Approximate values from a learned model for real and hypothetical materials.

Within ML-r²SCAN+rVV10, Rb5LiO2S in P4/mmm is found to have a cohesive energy per atom of 2.9 eV atom⁻¹. Within ML-r²SCAN+rVV10, W$_{2}$MoO$_{2}$S$_{4}$ in P-6m2, no. 187 is found to have a cohesive energy per atom of 5.8 eV atom⁻¹. Within ML-r²SCAN+rVV10, RaGdAgS$_{3}$ in C2/m, no. 12 is found to have a cohesive energy per atom of 4.9 eV atom⁻¹. Within ML-r²SCAN, Bi$_{2}$P$_{3}$W$_{2}$C$_{2}$O$_{19}$ in P4$_{2}$nm, no. 102 is found to have a cohesive energy per atom of 5.5 eV atom⁻¹. CaTiN2 in I-42d was studied in ML-r²SCAN, where its cohesive energy per atom equals 5.6 eV atom⁻¹. Within ML-r²SCAN, Pt$_{2}$CuAu in R-3m, no. 166 is found to have a cohesive energy per atom of 4.8 eV atom⁻¹. Ti$_{3}$ScN$_{5}$ in P3, no. 143 was studied in ML-r²SCAN, where its cohesive energy per atom equals 6.4 eV atom⁻¹. Bi$_{4}$MgRh$_{3}$O$_{12}$ in Im-3m, no. 229 was studied in ML-r²SCAN, where its cohesive energy per atom equals 4.3 eV atom⁻¹. Mn4Ni15Ga in Cm was studied in ML-r²SCAN, where its cohesive energy per atom equals 4.5 eV atom⁻¹. Within ML-r²SCAN, Mn$_{3}$Ga$_{2}$Ru$_{3}$Au$_{5}$ in Amm2, no. 38 is found to have a cohesive energy per atom of 4.1 eV atom⁻¹. Ti3O5(O2) in P21/c was studied in ML-r²SCAN+rVV10, where its cohesive energy per atom equals 6.5 eV atom⁻¹. Within ML-r²SCAN+rVV10, NiZnFeO$_{3}$ in P2$_{1}$/m, no. 11 is found to have a cohesive energy per atom of 4.6 eV atom⁻¹. Within ML-r²SCAN+rVV10, BaBi$_{2}$S$_{4}$ in P-6, no. 174 is found to have a cohesive energy per atom of 3.8 eV atom⁻¹. Within ML-r²SCAN, Y$_{4}$Ga$_{3}$NbAs$_{4}$ in P4/nmm, no. 129 is found to have a cohesive energy per atom of 4.7 eV atom⁻¹. Within ML-r²SCAN+rVV10, Ni$_{22}$Ge$_{7}$O$_{4}$ in Amm2, no. 38 is found to have a cohesive energy per atom of 4.9 eV atom⁻¹. Within ML-r²SCAN, Sr$_{3}$Ca$_{2}$Fe$_{4}$Bi$_{4}$As$_{4}$ in I4/mmm, no. 139 is found to have a cohesive energy per atom of 3.6 eV atom⁻¹. Within ML-r²SCAN, Fe$_{5}$Ni$_{3}$P$_{10}$Rh$_{2}$ in C2/m, no. 12 is found to have a cohesive energy per atom of 4.6 eV atom⁻¹. Sr$_{4}$GeP$_{4}$ in P4$_{2}$/nmc, no. 137 was studied in ML-r²SCAN+rVV10, where its cohesive energy per atom equals 4.1 eV atom⁻¹. Within ML-r²SCAN+rVV10, Bi2H2ICl3 in P3m1 is found to have a cohesive energy per atom of 2.6 eV atom⁻¹. Within ML-r²SCAN, ScTa$_{2}$N in I4/mmm, no. 139 is found to have a cohesive energy per atom of 7.1 eV atom⁻¹. NaCd$_{7}$W$_{8}$F$_{48}$ in P1, no. 1 was studied in ML-r²SCAN, where its cohesive energy per atom equals 4.4 eV atom⁻¹. Within ML-r²SCAN, N$_{2}$Ca$_{3}$Ga$_{2}$ in C2/m, no. 12 is found to have a cohesive energy per atom of 3.9 eV atom⁻¹. SrFeTe$_{4}$ in C2/m, no. 12 was studied in ML-r²SCAN+rVV10, where its cohesive energy per atom equals 3.4 eV atom⁻¹. Within ML-r²SCAN, Y$_{3}$SbCu$_{2}$Al$_{3}$ in P-62m, no. 189 is found to have a cohesive energy per atom of 4.3 eV atom⁻¹. Within ML-r²SCAN, Cu$_{12}$OTe$_{8}$ in F-43m, no. 216 is found to have a cohesive energy per atom of 3.3 eV atom⁻¹. Within ML-r²SCAN, TlPd2HfS5 in P21/c is found to have a cohesive energy per atom of 4.4 eV atom⁻¹. Within ML-r²SCAN, Sc$_{8}$AsSe$_{7}$ in R3m, no. 160 is found to have a cohesive energy per atom of 5.1 eV atom⁻¹. Pd$_{2}$Bi$_{2}$O$_{7}$ in P3$_{1}$21, no. 152 was studied in ML-r²SCAN, where its cohesive energy per atom equals 3.8 eV atom⁻¹. V$_{2}$SbAsSe$_{2}$ in Pmn2$_{1}$, no. 31 was studied in ML-r²SCAN, where its cohesive energy per atom equals 3.9 eV atom⁻¹. Within ML-r²SCAN+rVV10, C7H14F2O3 in Pmn21 is found to have a cohesive energy per atom of 4.3 eV atom⁻¹. Pb(SCN)Cl in Pnma, no. 62 was studied in ML-r²SCAN, where its cohesive energy per atom equals 4.2 eV atom⁻¹. Sr2Pd3AsP2 in Immm was studied in ML-r²SCAN, where its cohesive energy per atom equals 4.2 eV atom⁻¹.